GaAsO4 (P-1), As on Ga's site | ML-r2SCAN with HSE06 band edges (remark: further charges may be stable) | (+/0) defect level above the top of the valence band 2.6 eV
Ba2Mg2Bi3 (C2/m, No. 12), La at the Ba position (La_Ba) | ML-r2SCAN+rVV10 with HSE06 band edges (remark: further charges may be stable) | (+/0) defect level above the top of the valence band 0.6 eV
Sb2S3 (P21/c, No. 14), Sb antisite on the S site (Sb_S) | ML-HSE (remark: further charges may be stable) | (+/0) defect level above the top of the valence band 0.9 eV
KMgF3 (Pm-3m, No. 221), O at the F position (O_F) | ML-HSE (remark: further charges may be stable) | (+/0) defect level above the top of the valence band 1.6 eV
Li2TaN2F (Pmmn, No. 59), vacant F site (Va_F) | ML-HSE (remark: further charges may be stable) | (+/0) defect level above the top of the valence band 2.3 eV
Fr3Al2P3 (P21/m), interstitial Fr | ML-r2SCAN+rVV10 with HSE06 band edges (remark: further charges may be stable) | (+/0) defect level above the top of the valence band 1.9 eV
CaMgSi (Pnma, No. 62), La at the Ca position (La_Ca) | ML-HSE (remark: further charges may be stable) | (+/0) defect level above the top of the valence band 0.3 eV
barylite-1O (BaBe2Si2O7), Cr at the Si position (Cr_Si) | ML-HSE (remark: further charges may be stable) | (+/0) defect level above the top of the valence band 1.8 eV